Approximate values from a learned model for real and hypothetical materials (not first-principles results):

We ran ML-r2SCAN on Hf3MoZn2 (#227) and found that its ħω_p is 2.15 eV.
We ran ML-r2SCAN on Ti5NiSn2 (#6) and found that its ħω_p is 1.57 eV.
When V migration by the vacancy mechanism in Nb3VMo4 (Cm) (path: the easiest) is calculated with ML-r²SCAN on a learned potential's paths, the migration barrier is 1.33 eV.
We ran ML-r2SCAN on Y12MgCo7Ir10Au8 (#11) and found that its estimated electronic band gap is 0.00 eV.
We ran ML-r2SCAN on Zr0.68Ca0.19B0.09P0.04 glass (remark: a learned potential made the glass; the modulus is about 15% above a fully relaxed glass's) and found that its modulus of elasticity in tension is 53 GPa.
When AgIn3La (#69) is calculated with ML-HSE06, the estimated electronic band gap is 0.00 eV.
When Si3PdPt4S8 (#26) is calculated with ML-r2SCAN (remark: without LO-TO splitting), the highest optical phonon frequency at Γ is 570 cm-1.
When Sr3Se2S (Immm) is calculated with ML-DD-r²SCANH with spin-orbit coupling, the estimated electronic band gap is 3.87 eV.
We ran ML-r²SCAN+rVV10 on LiSbF6·3H2O(30-31) (#186) and found that its surface energy per unit area is 0.27 J m⁻².
We ran ML-r2SCAN on Mg5Sc12Ni10Sb2 (Cm) and found that its ΔE_f is -0.45 eV atom⁻¹.
When BiMnGeO5 (#15) is calculated with ML-r²SCAN+U, the m_h is 3.14 m_0.
When an Im-3m Li(100) contact on P6_3/mmc MoS2(0001) is calculated with ML-r²SCAN+rVV10 with HSE06 band edges (remark: this method failed a lab check), the electron injection barrier is 0.48 eV.